Machine-learning estimates, not calculations

estimated r2SCAN+rVV10 predicts that orthorhombic V6Si5(110) grown on orthorhombic Li2PdO2(001) (remark: this method failed a lab check: work of separation) has a work of separation of 1.18 J/m².
estimated r2SCAN+rVV10 predicts that Pm-3m TaIr3(100) on F-43m BeS(100) (remark: this method failed a lab check: work of separation) has a work of separation of 2.08 J/m².
estimated r2SCAN+rVV10 predicts that tetragonal CuInSe2(101) grown on rhombohedral RbYS2(0001) has a work of separation of 0.27 J/m².
estimated r2SCAN+rVV10 predicts that tetragonal Zr3Ge(100) grown on γ-Ca2GeO4(010) (remark: this method failed a lab check: work of separation) has a work of separation of 1.75 J/m².
estimated r2SCAN+rVV10 predicts that tetragonal NbP(101) grown on cubic YSe(100) has a work of separation of 2.43 J/m².
estimated r2SCAN+rVV10 gives Al(001) on SrF2(111) (fluorite structure) (remark: this method failed a lab check: a work of adhesion's change between two substrates) a work of separation of 0.35 J/m².
estimated r2SCAN+rVV10 predicts that tetragonal CuMnAs(001) grown on CaF2-type NiSi2(111) has a work of separation of 2.86 J/m².
estimated r2SCAN+rVV10 gives P-6m2 WN(0001) on F-43m ScNiBi(110) (remark: this method failed a lab check: work of separation) a work of separation of 3.37 J/m².
estimated r2SCAN+rVV10 gives P-6m2 WC(10-10) on Im-3m W(110) a work of separation of 6.01 J/m².
estimated r2SCAN+rVV10 gives α-Al(110) grown on sulvanite-type Cu3VSe4(110) (remark: this method failed a lab check: work of separation) a work of separation of 1 J/m².
estimated r2SCAN+rVV10 gives cubic ScPt(111) grown on cubic YPt3(110) a work of separation of 4.6 J/m².
estimated r2SCAN+rVV10 predicts that tetragonal NbPd3(001) grown on orthorhombic K2Se3(010) (remark: this method failed a lab check: work of separation) has a work of separation of 2.79 J/m².
estimated r2SCAN+rVV10 gives orthorhombic Fe3Al2Si4(010) grown on cubic CsAu(110) (remark: this method failed a lab check: work of separation) a work of separation of 1.34 J/m².
estimated r2SCAN+rVV10 gives CsCl-type YAg(110) grown on cubic LiZn(110) a work of separation of 1.9 J/m².
estimated r2SCAN+rVV10 gives Pm-3m HoMg(100) on F-43m InP(100) (remark: this method failed a lab check: work of separation) a work of separation of 3.18 J/m².
estimated r2SCAN+rVV10 predicts that Co(0001) on Ta-ended TaN(0001) (tungsten carbide structure) (remark: this method has passed no lab check, and failed one on pairs that react) has a work of separation of 5.85 J/m².